Estimates, from a fitted model

For each compound: ML-estimated band gap [eV]; ML-estimated characteristic Debye temperature [kelvin]
La5Zn5O13 is 4.07 400
Sr2Fe0.74Cu0.125Ni0.125Te0.9O6 [C2/m, no. 12] is 2.65 420
Ce4Co(SbS5)2 [Pbcm, no. 57] is 1.22 270
Pb0.97Ba0.03O is 2.35 160
Na4MgSi2Se5.71O0.29 is 3.02 230
CaMnSi2S7 is 2.97 310
Cd1.007Te0.9261Se0.0189Sb0.049 is 1.37 160
MgGa2SeO3 is 3.42 400
CrSi1.92S0.08 [P6222, no. 180] is 0.46 780
Cu2Sn0.42Si0.58S3 is 1.62 320
EuCu3Ho4O12 is 1.72 410
Mo0.8W0.2Se2 is 1.54 250
Rh2Pb3Se3 is 0.22 210
Rb2PtCl4I2 [I4/mmm, no. 139] is 1.75 140
In0.2Ga1.8AgS3.5 is 2.72 260
CdBr1.5I0.5 is 4.02 140